{"compound": "LiMnP₂O₇", "space_group": "P2₁, #4", "system": "(001) surface plane", "method": "ML-r2SCAN+U", "surface energy [J/m²]": 0.72}
{"compound": "TiTc", "space_group": "Pm3̄m, #221", "system": "(210) surface plane", "method": "ML-r2SCAN", "surface energy [J/m²]": 2.92}
{"compound": "AlSb(100)/AgScO₂(011̄2)", "method": "ML-r2SCAN+rVV10 with HSE06 band edges", "valence offset (film less substrate) [eV]": 2.42}
{"compound": "interface between crystalline Ru₃Rh and Al₂O₃", "method": "ML-r2SCAN", "remark": "a learned potential made the glass", "unrelaxed work of separation [J/m²]": 1.29}
{"compound": "MgAu5Ba", "space_group": "Pma2", "method": "ML-r2SCAN", "predicted band gap [eV]": 0.00}
{"compound": "HgPd₃Sb₄", "space_group": "P3̄m1, #164", "system": "(0001) surface plane", "method": "ML-r2SCAN+rVV10", "work function [eV]": 4.57}
{"compound": "amorphous Zr₈₃Sb₁₇ (at.%)", "method": "ML-r2SCAN", "remark": "a learned potential made the glass; the modulus is about 15% above a fully relaxed glass's", "Young's modulus [GPa]": 81}
{"compound": "interface of β-Al₀.₅In₀.₂₅Ga₁.₂₅O₃ with β-AlIn₀.₂₅Ga₀.₇₅O₃ on a (2̄01) β-AlIn₀.₂₅Ga₀.₇₅O₃ substrate", "method": "an ML model of a dielectric-dependent hybrid + spin-orbit coupling", "remark": "this method failed a lab check", "hole barrier from the first layer into the second [eV]": 0.21}
{"compound": "Fm-3m AgBr(100) on F-43m BN(110)", "method": "ML-r2SCAN+rVV10", "remark": "this method failed a lab check", "work of separation [J/m²]": 0.43}
{"compound": "amorphous (TeO₂)₀.₄₈₁(ZrO₂)₀.₃₃₉(Lu₂O₃)₀.₀₉₃(TiO₂)₀.₀₈₇", "method": "ML-r2SCAN with HSE06's shift", "remark": "a learned potential made the glass; this method failed a lab check", "predicted Tauc gap [eV]": 3.87}
{"compound": "interface between crystalline AuMo and HfO₂", "method": "ML-r2SCAN", "remark": "a learned potential made the glass; this method failed a lab check", "effective work function [eV]": 4.38}
{"compound": "Ag(100)–ZrS₃ monolayer interface", "method": "ML-r2SCAN+rVV10 with HSE06 band edges", "remark": "this method failed a lab check", "electron barrier [eV]": 0.09}